Wherever a method is named below, the value is a machine-learned estimate of what it would give, not a calculation or measurement. Some random noise has been added.

Checked the estimated HSE06 binding energy (positive if they attract) (between neutral defects) for a defect pair of P incorporated on the Si sublattice and Zn at an interstitial site in zirconium orthosilicate (#141) and got 0.32 eV.
The estimated HSE06 data give the binding energy Eb (neutral pair from neutral constituents, positive = bound) for a complex of C in an interstitial position and Ni on the Ge site in zinc-blende Si0.5Ge0.5 (F-43m, ordered alloy structure) as about 2.1 eV.
Checked the estimated HSE06 binding energy (positive if they attract) (between neutral defects) for the (O(Ge)–W(Ge)) defect complex in zinc blende Si₀.₅Ge₀.₅ (ordered alloy) and got 1.11 eV.
System: a defect pair of a silver-on-boron substitution and scandium at an interstitial site in h-BN; functional: estimated HSE06; pair binding energy (neutral defects, energy cost of separating the pair): 7.97 eV.
Going by estimated r2SCAN, the energy of segregation (dopant at the optimal interface site minus dopant in the semiconductor) for one Zn atom in an interstitial position placed at the TiPt3 (relaxed from COD 1539263)-on-Si(111) interface (remark: an idealized interface) should be -2.6 eV.
The predicted interfacial work of separation for a film of Ta(110) on molybdenum disilicide-structured MoSi2(001) with 10.9 S atoms per square nanometre at the interface (remark: not checked against measurements), using estimated r2SCAN, is 0.9 J/m2.
The pair binding energy (neutral defects, positive means attraction) for a complex of silver in an interstitial position and a substitutional nickel impurity in diamond-cubic Ge (Fd-3m), according to estimated HSE06, is about 1.51 eV.
Evaluating the E_b (neutral pair from neutral constituents, positive = bound) for Sr on Si's site next to interstitial S in zinc-blende SiGe (F-43m, an ordered alloy) with estimated HSE06 gives 2.1 eV.
Applied to a cobalt interstitial complexed with a bismuth-for-phosphorus substitution in ZB indium monophosphide, estimated HSE06 gives the binding energy (positive if they attract) (between neutral defects) as 0.1 eV.
